Estimated by a model fitted to DFT

We ran ML-r2SCAN+rVV10 on a Hf3Ge(100)/cubic ZnS(110) junction (remark: this method failed a lab check: work of separation) and found that its work of separation W_sep is 2.31 J/m².